Estimated by a model fitted to DFT

- β-gallium oxide, interstitial Ni (Ni_i) diffusion, neutral: ML-predicted DFT-r2SCAN migration barrier 0.33 eV
- Si2N2O (space group Cmc21), interstitial Fe next to interstitial H: estimated DFT-HSE06 (remark: shallow levels aren't counted) (0/-) defect level above the top of the valence band 4.75 eV